# Neural-network predictions for known or invented materials (not calculations)

Q: What does ML-r2SCAN meta-GGA give for Ag2Bi4Se7 [P-3m1]?
A: The shear modulus is 16.3 GPa.

Task: estimate the ML-r2SCAN meta-GGA result for a crystalline ScWN2/HfO2 stack, with 2 interfacial O atoms per nm² (remark: a learned potential made the glass; this method failed a lab check).
Answer: effective work function 4.14 eV

Q: What does ML-r2SCAN meta-GGA give for Ni3(SO4)2(SeO4) [Cmcm]?
A: The energy of formation is -1.24 eV per atom.

Task: estimate the ML-DFT (PBEsol) result for Na2Zn11Al6 [R-3m].
Answer: shear modulus 31.0 GPa

Task: estimate the ML-r2SCAN meta-GGA result for Ru2Si on a ZnO(10-10) substrate.
Answer: interface energy 1.43 J/m²

Q: What does ML-r2SCAN meta-GGA give for a neutral vacant Pt site in KBa2Pt [P3m1] (Pt-rich)?
A: The defect formation energy is 1.31 eV.

Task: estimate the ML-r2SCAN with HSE06 band edges result for Zr3In on a c-BN(001) substrate (remark: this method failed a lab check).
Answer: electron barrier 3.08 eV

Task: estimate the ML-RPBE result for the (100) facet of Hf7TiN9 [Fm-3m].
Answer: adsorption energy of H by RPBE -0.36 eV

Q: What does ML-r2SCAN meta-GGA give for Hf3Ni3Sb4 [I-43d]?
A: The bulk modulus is 136 GPa.

Task: estimate the ML-r2SCAN meta-GGA result for Hf2Cu3BSb5 [C2/m].
Answer: bulk modulus 83 GPa

Q: What does ML-r2SCAN+rVV10 with HSE06 band edges give for a film of hexagonal BeO(11-20) on rhombohedral MgCO3(10-14)?
A: The valence offset (film less substrate) is 0.24 eV.

Q: What does ML-r2SCAN+rVV10 with HSE06 band edges give for a film of tetragonal Ga2Te5(101) on TiSi2-type RuAl2(111)?
A: The valence offset (film less substrate) is -1.10 eV.

Q: What does ML-r2SCAN+rVV10 give for Hf4C3O [P6222]?
A: The energy of formation is -1.53 eV per atom.

Task: estimate the ML-r2SCAN meta-GGA result for BaCd2As2 [P3221] (temperature: 300).
Answer: mean lattice thermal conductivity with one isotope of each element at 300 K by the Boltzmann equation in r2SCAN 1.57 W/(m K)

Q: What does ML-r2SCAN+rVV10 give for NpTlGa3PdCl14 [P-1]?
A: The hole mass is 15.6 m_e.

Task: estimate the ML-r2SCAN meta-GGA result for amorphous Si-Mg-Sc-O-N (cation ratio Si:Mg:Sc = 60:30:10, N/(N+O) = 0.2) (remark: a learned potential made the glass).
Answer: estimated gap with tail states 3.44 eV

Q: What does ML-r2SCAN with HSE06 band edges give for PdSn3 on a Si(110) substrate, with segregated C (remark: this method failed a lab check)?
A: The electron barrier is 0.66 eV.

Q: What does ML-r2SCAN meta-GGA give for the (100) facet of dicalcium magnesium disilicate [P21/c] (from the bulk band edges)?
A: The ionization potential is 6.36 eV.

Task: estimate the ML-r2SCAN meta-GGA result for a crystalline TaV/HfO2 stack, with 7 interfacial O atoms per nm² (remark: a learned potential made the glass).
Answer: unrelaxed work of separation 2.89 J/m²

Q: What does ML-r2SCAN with HSE06 band edges give for a Si dopant on an As site in Ca5Ga2As6 [Pbam] (remark: further charges may be stable)?
A: The transition level above valence band (0/-1) is 0.37 eV.

Task: estimate the ML-r2SCAN meta-GGA result for the (210) facet of LiIn7V7O28(ClO4) [P1].
Answer: ionization potential 7.50 eV

Q: What does ML-r2SCAN meta-GGA give for Mo2S2C [P4/m]?
A: The mean linear thermal expansion at 300 K is 7.3 ppm/K.

Task: estimate the ML-r2SCAN+rVV10 with HSE06 band edges result for orthorhombic ScAlO3(110) covered by orthorhombic CuTe(001), lattice match 3 (remark: this method failed a lab check).
Answer: electron barrier 3.98 eV

Q: What does ML-r2SCAN+rVV10 give for amorphous Si-B-O-N (cation ratio Si:B = 84:16, N/(N+O) = 0.37) (remark: a learned potential made the glass)?
A: The formation energy is -2.10 eV/atom.